compound  symmetry  functional  remark  result
4H-SiC/amorphous Tb₀.₆Si₀.₄O₁.₂N₀.₁₃ interface  -  ML-r2SCAN with hybrid band edges  a learned potential made the glass; this method failed a lab check; 4f levels left out  conduction band discontinuity (Tb₀.₆Si₀.₄O₁.₂N₀.₁₃ relative to 4H-SiC) 1.10 eV
Cr₃U₃ScSr₆N₁₅  Pm-3m, #221  ML-r2SCAN  -  E_f -1.25 eV atom⁻¹
Pt₃MnZr₁₆O₁₂  P4/mmm, #123  ML-r2SCAN  -  predicted band gap 0.00 eV
Ga₂AsP/amorphous Al₀.₉Ca₀.₁O₁.₄₅ interface  -  ML-r2SCAN with hybrid band edges  a learned potential made the glass; this method failed a lab check  conduction band discontinuity (Al₀.₉Ca₀.₁O₁.₄₅ relative to Ga₂AsP) 1.88 eV